formula	space group	system	theory	remark	result
orthorhombic Au$_{4}$Ga$_{2}$In	Cmmm, no. 65	-	ML-DFT (r2SCAN)	-	permittivity at 633 nm (ε1) -20.6
monoclinic Ag$_{2}$Al$_{2}$TeS$_{3}$	C2, no. 5	-	ML-r²SCAN+rVV10 and r²SCAN	-	largest shear d 14.5 pC/N
tetragonal InNiGa$_{6}$	P4/mmm, no. 123	-	ML-DFT (r2SCAN)	-	wavelength (dip in reflectance) 603 nm
orthorhombic Bi$_{2}$Te$_{3}$	Imm2, no. 44	-	ML-r²SCAN+rVV10 and r²SCAN	-	largest harvesting figure 0.29 GPa
rhombohedral LiNbO$_{3}$	R3c, no. 161	-	ML-DFT (r2SCAN)	-	largest longitudinal e 4.72 C/m²
tetragonal Sr$_{2}$Cu$_{4}$Zn$_{3}$Ge	P$\bar{4}$m2, no. 115	-	ML-DFT (r2SCAN)	-	elastic constant (C66) 13.2 GPa
Gd2HgTeSeF4	I4/mmm	-	ML-r²SCAN shifted to the HSE06 gap	-	estimated onset above band gap 0.265 eV
triclinic Zr$_{5}$Ta$_{2}$Si$_{10}$Ag$_{3}$Ge$_{5}$	P1, no. 1	-	ML-DFT (r2SCAN)	-	universal anisotropy index 0.255
monoclinic Sn$_{2}$CrO$_{7}$	P2$_{1}$/c, no. 14	-	ML-r²SCAN+rVV10	-	lead of parallel spins over the best other order -4 meV per magnetic atom
triclinic C$_{15}$H$_{19}$PO$_{3}$S	P$\bar{1}$, no. 2	-	ML-r²SCAN+rVV10 shifted to the HSE06 gap	-	onset of direct absorption at 10 per μm 4.63 eV
monoclinic TaNi$_{4}$Cu	C2/m, no. 12	-	ML-DFT (r2SCAN)	-	interband ε2 (5 eV) 9.0
ZrCr4Al8	I4/mmm	-	ML-DFT (r2SCAN)	-	bulk over shear modulus 1.170
tetragonal Co$_{5}$AuB$_{2}$	I4/mcm, no. 140	-	ML-DFT (r2SCAN)	-	Poisson ratio 0.333
monoclinic K$_{3}$Rb$_{2}$BCl$_{2}$O$_{3}$	Cc, no. 9	-	ML-r²SCAN+rVV10	-	electron mass (along c) 0.52 m_e
triclinic Rb$_{4}$CdSi$_{2}$O$_{7}$	P$\bar{1}$, no. 2	-	ML-r²SCAN shifted to the HSE06 gap	-	Abbe number 49.8
tetragonal NaZn$_{2}$Ga$_{2}$Co$_{3}$O$_{10}$	P4/mmm, no. 123	-	ML-r²SCAN+U	-	volume 9.88 Å³ per atom
hexagonal CsFeO$_{2}$	P6$_{3}$/mmc, no. 194	-	ML-r²SCAN+U and HSE06	-	refractive index 1.90
orthorhombic Ti$_{6}$IrGa	Amm2, no. 38	-	ML-DFT (r2SCAN)	-	lowest plasma frequency 1.46 eV
triclinic Zn$_{4}$H$_{8}$Li$_{2}$N$_{8}$O$_{10}$	P$\bar{1}$, no. 2	-	ML-r²SCAN+SOC	-	conduction spin splitting 0.0 meV
orthorhombic Ba$_{2}$CaNd$_{3}$Re$_{2}$O$_{12}$	Cmm2, no. 35	-	ML-r²SCAN+U	-	Debye temperature 403 K
hexagonal CaZn$_{5}$	P6/mmm, no. 191	-	ML-DFT (r2SCAN)	-	permittivity at 633 nm (ε1) -0.4
Cu2HgSnSe3S	Cm	-	ML-DFT (r2SCAN)	-	vibrational free energy (298 K) -44 meV/atom
monoclinic CsNbOF$_{4}$	C2, no. 5	-	ML-DFT (r2SCAN)	-	zero point energy 50.6 meV/atom
Li3IrF6	Immm	-	ML-r²SCAN shifted to the HSE06 gap	-	efficiency of an ideal solar cell 0.5 μm thick by direct absorption 0.0 %
CaLaPd2Cu2	P-3m1	-	ML-DFT (r2SCAN)	-	reflectance (650 nm) 49.5 %
cubic Ba$_{3}$SiSe$_{5}$	I$\bar{4}$3d, no. 220	-	ML-DFT (r2SCAN)	-	Poisson ratio 0.273
tetragonal K$_{2}$CdTa$_{2}$O$_{7}$	I4/mmm, no. 139	T/K = 300	ML-DFT (r2SCAN)	-	lattice thermal conductivity (c) 1.38 W/(m K)
Co2 Cu1 O8 V1 Zn1	Imma	-	ML-r²SCAN+U	-	electron mass (along c) 6.1 m_e
CaPdPtAl5	Imm2	-	ML-DFT (r2SCAN)	probably metallic, and in good metals electrons carry most of the heat	minimum lattice thermal conductivity 0.91 W/(m K)
Na4SnBi2Pb2S6	Cm	-	ML-r²SCAN+rVV10	-	hole density of states mass 1.05 m_e
tetragonal ScRh$_{5}$Mg$_{4}$	P4/mmm, no. 123	-	ML-DFT (r2SCAN)	probably metallic, and in good metals electrons carry most of the heat	minimum lattice thermal conductivity 1.06 W/(m K)
cubic ordered GaSb$_{0.75}$As$_{0.25}$	P$\bar{4}$3m, no. 215	-	ML-r²SCAN+rVV10	-	isochoric specific heat at 298 K 0.262 J/(g K)